Learned estimates of DFT results for possibly hypothetical materials:

Q: What does ML-HSE give for the (100) surface of Mg3AlSb3 [Pnma] (from the bulk band edges)?
A: The ionization energy is 4.34 eV.